These calculated values have been blurred a little, so none is exact

monoclinic HfO2, nearest-neighbour configuration of the Sn_Hf substitutional defect and one Ta atom in place of a host Hf atom by approximate HSE06 → E(+1/-1) − E_VBM 4.01 eV